Estimates, from a fitted model

# ML-estimated band-gap energy [eV]; ML-estimated thermal conductivity κ [W/(m K)]; ML-estimated formation energy [eV atom⁻¹]; ML-estimated volume per atom [Å³/atom]
Rb2BaV2Se11 | 1.27 0.52 -0.90 29.2
Sr7Si3MoSe6O9 | 2.01 1.51 -2.63 19.46
AgCuOF | 1.82 1.94 -0.94 12.70
K2In2SnSe6 (Cc) | 2.03 0.74 -0.87 30.9
Mg0.8Be0.2S | 4.86 3.77 -1.60 17.99
Ag3PSe3 | 1.99 0.313 -0.15 22.8
Na2Sc2Nb2Zn4O13 | 3.84 2.59 -2.67 12.02
Cd0.01Ni0.99I2 | 2.18 2.17 -0.33 29.6
SnS0.97Se1.03 | 1.57 3.98 -0.47 24.4
GaCuP2S6 (Cc, #9) | 2.62 2.13 -0.50 20.5
Al(BrO3)3 (P63) | 5.22 2.22 -0.52 14.55
C24H56P0.9Cr0.1I9N4 | 1.95 1.80 -0.13 12.56
BaHgGeTe4 | 1.20 0.51 -0.68 35.2
W6S11Br2 | 1.72 11.3 -0.78 20.4
Rb2NaSbCl6 | 3.06 0.50 -1.69 30.3
Zn0.9995Pt0.0005O | 3.26 47.2 -1.82 12.04